Estimated by a model fitted to DFT

Formula & Theory & Remark & Work of interfacial separation [J m⁻²] \\
\hline
Pm-3m HoHg(110) on Im-3m Fe(110) & ML-r²SCAN+rVV10 & - & 3 \\
Im-3m W(111) on Fm-3m CaF2(110) & ML-r²SCAN+rVV10 & this method failed a lab check: work of separation & 1.19 \\